## LiBiO2 (space group I41cd)
ML-r²SCAN shifted to the HSE06 gap results
refractive index at 589 nm (E ⊥ c): 2.7

## Na6OSBr2 (space group Fm-3m)
ML-r²SCAN shifted to the HSE06 gap results
refractive index at 589 nm: 1.8

## Ni2Si3 (space group Pnma)
ML-r²SCAN results
ε2 at 1.25 eV excluding the intraband (Drude) term: 22

## RhMg2As3 (space group P-3m1)
ML-r²SCAN results
−Re(ε)/Im(ε) at a wavelength of 633 nm: 0.1